Properties predicted by machine learning (not calculations):

With ML-r2SCAN+rVV10, we obtain for Cs2Li2S3 [C2/c] (remark: without LO-TO splitting) a highest zone-center phonon frequency of 524 cm-1.
Calculations on a Cd0.875Mg0.125S0.9375Te0.0625/Zn0.125Mg0.875S0.25Se0.75 heterostructure, coherently strained to (001)-oriented Hg0.4375Cd0.5625S with ML-HSE06 + SOC (remark: this method failed a lab check) yield an electron barrier from the first layer into the second of 1.01 eV.